Machine-learning estimates, not calculations

compound, symmetry, case, functional, remark, result
silicon, -, S_Si-Mn_i pair, estimated HSE06, -, "energy lowering upon pairing, S_Si(0) + Mn_i(+1) → S_Si–Mn_i(+1) 1.56 eV"
Y2O3, -, "Co(i) with charge +2, bixbyite", ML-HSE06, -, diffusion barrier 1.19 eV
zinc-blende SiGe, F-43m, "substitutional Br on the Si sublattice beside B replacing a Si atom, an ordered alloy", estimated HSE06, shallow levels aren't counted, charge transition level (0/-1) below the conduction band minimum 0.07 eV
wurtzite GaN, -, sulfur at a nitrogen site paired with zirconium at a gallium site, estimated HSE06, -, binding energy (attraction positive) for S_N(+1) + Zr_Ga(+1) → S_N–Zr_Ga(+2) -0.73 eV
"zircon, ZrSiO4", -, Ag in interstitial configuration with charge 0, ML-r2SCAN, -, migration barrier 0.07 eV
MgO, Fm-3m, C in place of one Mg atom beside As in place of one Mg atom, ML-estimated HSE06, -, "binding energy, neutral complex from neutral partners 2.72 eV"
"crystalline InGaZnO4, with Ga and Zn ordered in rows", -, 1NN complex of W on the Zn sublattice with the W-on-In substitution, ML-estimated HSE06, -, complex binding energy for total charge +3 -0.38 eV
corundum (Al2O3), -, Ti_Al substitution paired with a W_Al substitution, estimated HSE06, -, binding energy of the -1 complex 0.78 eV